HfNiPdAl (space group P63mc, hexagonal)
functional: ML-DFT-r2SCAN
lowest principal unscreened plasma frequency: 3.55 eV

La4NiGa (space group C2/c, monoclinic)
functional: ML-DFT-r2SCAN
lowest principal unscreened plasma frequency: 2.02 eV

Pd5P2 (space group Ibam, orthorhombic)
functional: ML-DFT-r2SCAN
lowest principal unscreened plasma frequency: 3.30 eV

Mg3CoPt2In3 (space group P-62m, hexagonal)
functional: ML-DFT-r2SCAN
lowest principal unscreened plasma frequency: 3.65 eV

LaNi2Al5 (space group Immm)
functional: ML-DFT-r2SCAN
lowest principal unscreened plasma frequency: 4.35 eV

ZrTaCrGe3 (space group Cm, monoclinic)
functional: ML-DFT-r2SCAN
lowest principal unscreened plasma frequency: 2.04 eV

DyIr2Ge2 (space group P4/nmm, tetragonal)
functional: ML-DFT-r2SCAN
lowest principal unscreened plasma frequency: 2.31 eV

Ba3Pd2Sn3 (space group Cmcm, orthorhombic)
functional: ML-r²SCAN+rVV10
lowest principal unscreened plasma frequency: 1.72 eV

Ca2Zn3Ge4 (space group Fmmm, orthorhombic)
functional: ML-DFT-r2SCAN
lowest principal unscreened plasma frequency: 3.50 eV

Ti21In7SnGeAs7 (space group Immm)
functional: ML-DFT-r2SCAN
lowest principal unscreened plasma frequency: 1.43 eV

Ag2PtSi2 (space group C2/m, monoclinic)
functional: ML-DFT-r2SCAN
lowest principal unscreened plasma frequency: 3.93 eV

Ca2LaZrAs4 (space group P2/m)
functional: ML-DFT-r2SCAN
lowest principal unscreened plasma frequency: 2.28 eV